Read every value below as a machine-learned estimate of what the stated method would give, not as a calculation or measurement. Some random noise has been added.

ML-estimated r2SCAN dopant segregation energy (best interface site relative to the semiconductor interior, negative if the interface is preferred) for the Cr_i defect in the interfacial region of Pt2Sn3/Si(001) (remark: an idealized interface): -1.2 eV.
For the minimum segregation energy (interface minus semiconductor interior, at the most favourable site) of a single Fe interstitial at the interface between amorphous Tm0.7Al0.3O0.91N0.39 and SiGe3(001) (remark: an idealized interface; a learned potential made the glass), ML-estimated r2SCAN yields -2.0 eV.
If you need the energy of segregation (dopant at the optimal interface site minus dopant in the semiconductor) for Pt at an interstitial site at the junction of Mo (bcc) and Ge(111) (remark: an idealized interface), ML-estimated r2SCAN gives -2.85 eV.
The ML-estimated r2SCAN dopant segregation energy (best interface site relative to the semiconductor interior, negative if the interface is preferred) for the Si-on-Ge substitution at the interface of Ge(110) with an overlayer of Ca2In (remark: an idealized interface) is about -0.38 eV.
[ML-estimated r2SCAN] The best-site segregation energy for Sb on a host lattice site at the interface between Ni3B and Si(110) (remark: an idealized interface) is about -0.54 eV.
Result for the Sr5Si3/SiGe(001) heterointerface hosting one Sn atom in place of a host Si atom (remark: an idealized interface), ML-estimated r2SCAN level, interfacial dopant segregation energy: -0.4 eV.
Density functional theory with ML-estimated r2SCAN puts the interface segregation energy (lowest-energy interface site minus semiconductor bulk site) for one P atom in place of a host Ge atom at the junction of Er3Si5 and Ge(001) (remark: an idealized interface) at -1.25 eV.
[ML-estimated r2SCAN] The segregation energy for one O atom in an interstitial position in the interfacial region of Ir (fcc)/Si(111) (remark: an idealized interface) is -0.49 eV.
ML-estimated r2SCAN segregation energy per dopant atom for one Li atom in an interstitial position placed at the NbGe2-on-Si(001) interface (remark: an idealized interface): about -0.74 eV.
Property: dopant segregation energy (positive if the dopant prefers the semiconductor interior to every interface site); system: Al occupying one Si site at the interface that Si(001) forms with NbIr (relaxed from COD 2310164) (remark: an idealized interface); ML-estimated r2SCAN value: about -1.4 eV.
Applied to the S interstitial placed at the Nb3Ga-on-Si(111) interface (remark: an idealized interface), ML-estimated r2SCAN gives the interfacial segregation energy as about -2.19 eV.
Estimated segregation energy per atom (most stable interface position minus a position inside the semiconductor) for the Mg (hcp)/Si(111) heterointerface hosting a single Sb atom replacing Si (remark: an idealized interface) (ML-estimated r2SCAN): about -0.97 eV.
ML-estimated r2SCAN puts the segregation energy (negative when the best interface site is more stable than a site inside the semiconductor) for the Ni3Ge/Ge(001) heterointerface hosting a single B interstitial (remark: an idealized interface) at -3.44 eV.
Within ML-estimated r2SCAN, the dopant segregation energy for an interstitial Hf atom at the interface between amorphous B0.9Hf0.1O1.55 and Si(001) (remark: an idealized interface; a learned potential made the glass) comes to -1.3 eV.
System: the Be-on-Si substitution at the interface that Si(111) forms with Yb3Ge5 (remark: an idealized interface); functional: ML-estimated r2SCAN; interfacial segregation energy: about -1.3 eV.
With ML-estimated r2SCAN, the dopant segregation energy (positive if the dopant prefers the semiconductor interior to every interface site) for one Bi atom in place of a host Si atom at the interface of Si(110) with an overlayer of CoSi2 (fluorite type) (remark: an idealized interface) is about -1.03 eV.
For the minimum segregation energy (interface minus semiconductor interior, at the most favourable site) for the Te-on-Si substitution located at the Si(111)/Pt2Si boundary (remark: an idealized interface), the ML-estimated r2SCAN value is -1.82 eV.
We report the ML-estimated r2SCAN segregation energy for amorphous Y2O3 on SiGe(001) with interstitial Pt at the interface (remark: an idealized interface; a learned potential made the glass) as -0.8 eV.
